crystal	space group	method	energy offset between the first and second valence bands [eV]
Sr2GeTe4	I-42m	ML-r2SCAN+rVV10	0.316
rhombohedral SrZn3Br8	R-3m	ML-r2SCAN+rVV10	0.005
monoclinic CaAgAs	C2/m	ML-r2SCAN+rVV10	0.422
monoclinic BaMg3(P2O7)2	P21/c	ML-r2SCAN	0.001
orthorhombic RbC3O3N7	Pca21	ML-r2SCAN	0.000
C10H10S4	P21/m	ML-r2SCAN+rVV10	0.000
triclinic C17H11N3	P-1	ML-r2SCAN+rVV10	0.124
orthorhombic Cs2WO4	Pnma	ML-r2SCAN	0.000
CsYCd2Te4	C2/m	ML-r2SCAN+rVV10	0.136
monoclinic Cu2ZrSe2S	C2/m	ML-r2SCAN	0.089
ScFI2	R3m	ML-r2SCAN+rVV10	0.052
monoclinic Nb2SiO7	P2/c	ML-r2SCAN+rVV10	0.003
rhombohedral La2S4O7	R-3	ML-r2SCAN	0.021
tetragonal Al4As2Se3	P42/mcm	ML-r2SCAN+rVV10	0.017
orthorhombic LaYPb12Br2O14	Cmcm	ML-r2SCAN+rVV10	0.025
SrCa2GeF8	P-1	ML-r2SCAN	1.635